Predictions of a model fitted to DFT for known or invented materials (not first-principles results)

[ML-r2SCAN+rVV10] V2AlC (0001)/Hf (0001) interface (remark: this method failed a lab check): work of separation = 4.78 J/m²
[ML-DFT (r2SCAN)] La6PaO12(21-34) (space group R-3, no. 148): surface energy = 0.84 J/m2
[ML-DFT (r2SCAN)] AcSnF7 (space group P1): predicted band gap = 5.88 eV
[ML-r2SCAN+rVV10] monolayer phosphorene on TiN(110): unrelaxed work of separation = 2.02 J/m²
[ML-DFT (r2SCAN)] ZrGa2 on Ge(110): interface energy = 0.78 J/m²
[ML-DD-RSH-CAM] Be2Ge2AsP3 (space group C2), Sb on Ge's site (remark: further charges may be stable): transition level above valence band (+1/0) = 1.46 eV
[ML-DFT (r2SCAN)] TbMn4NbNiC3 (space group Pmm2, no. 25): plasma frequency = 2.06 eV
[ML-r2SCAN+rVV10] NbAu2 (10-11)/InTaO4 (110) interface (remark: this method failed a lab check): work of separation = 1.81 J/m²
[ML-DFT (r2SCAN)] amorphous SiO2/HfO2 interface modified by an oxide layer of 75 at.% Po and 25 at.% Mo on a cation basis (remark: a learned potential made the glass; this method failed a lab check; the HfO2 is largely crystalline): threshold shift = -0.862 V
[ML-hybrid DFT (HSE06)] Zn3Cr3NiP6WO25 (space group I-4, no. 82): electronic permittivity = 3.26
[ML-DFT (r2SCAN)] Er3Si5 in contact with AlGaSb2 (001): interface energy = 0.34 J/m²
[ML-DFT (r2SCAN)] RaBi8Rh7C14O45 (space group P1, no. 1): mean electron effective mass = 8.9 m_e
[ML-DFT (r2SCAN)] Ni6GaGe (space group Fm-3m, no. 225): formation energy = -0.23 eV/atom
[ML-r2SCAN+rVV10] RbLa2Se3 (space group P-3m1, no. 164): formation energy = -2.14 eV/atom
[ML-DFT (r2SCAN)] VB2 in contact with Si (100): interface energy = 1.78 J/m²
[ML-DFT (r2SCAN)] YAgSn2Se4(11-3) (space group P21/c, no. 14): ionization energy = 4.93 eV
[ML-r2SCAN+rVV10 with HSE06 band edges] GeS2 (space group P21/c), Al on Ge's site (remark: further charges may be stable): transition level above valence band (0/-1) = 0.95 eV
[ML-r2SCAN+rVV10] ZrPd2(112) (space group I4/mmm, no. 139): work function = 3.91 eV
[ML-r2SCAN+rVV10] MoP (10-11)/Zn3P2 (100) interface (remark: this method failed a lab check): work of separation = 2.17 J/m²
[ML-r2SCAN+rVV10] amorphous La0.48Te0.41Si0.11O1.76 (remark: a learned potential made the glass): Young's modulus = 54 GPa
[ML-r2SCAN+rVV10] Sr7Fe12Bi14Pt3 (space group C2), (10-1) surface: work function = 3.75 eV
[ML-r2SCAN+rVV10] C15H11NO4 (space group P-1, no. 2): hole mass = 8.7 m_e
[ML-DFT (r2SCAN)] Ca2Ga8Ni3Sn6Pd (space group Cmmm, no. 65): plasma frequency = 4.29 eV
[ML-DFT (r2SCAN)] Zr4NbZn2Cd2 (space group P-3m1, no. 164): phonon-limited resistivity at 300 K = 79 μΩ cm
[ML-PBE0] zircon-type hafnium silicate, point defect F_O (remark: further charges may be stable): transition level above valence band (+1/0) = 6.20 eV
[ML-r2SCAN+U+rVV10] Lu3SBr7 (space group P3m1): hole mass = 2.33 m_e
[ML-DFT (r2SCAN)] CaRhIn2(120) (space group Cmcm, no. 63): work function = 3.54 eV
[an ML model of a dielectric-dependent hybrid + SOC] β-In0.5Ga1.5O3/β-Al0.25Ga1.75O3 on β-Ga2O3(−201) (remark: this method failed a lab check): hole barrier from the first layer into the second = 0.33 eV
[ML-r2SCAN+D3] amorphous Ga0.56As0.33Ge0.11 (remark: a learned potential made the glass): formation energy = -0.37 eV/atom
[ML-r2SCAN with HSE06 band edges] titanium orthosilicate (space group F-43m, no. 216), point defect Nb_Ti (remark: further charges may be stable): transition level above valence band (+1/0) = 4.38 eV
[ML-r2SCAN+rVV10] amorphous Ba9As72Se19 (remark: a learned potential made the glass): density = 4.83 g/cm³
[ML-r2SCAN+rVV10 with HSE06 band edges] Zn (0001)/fluorite-type SrF2 (111) interface: electron barrier = 3.39 eV